Y10Ga6C in P-31m | ML-r2SCAN | phonon-limited resistivity at 300 K: 234 μΩ cm
YRuSi (20-21) in P-62m, no. 189 | ML-r2SCAN | surface energy: 1.8 J/m2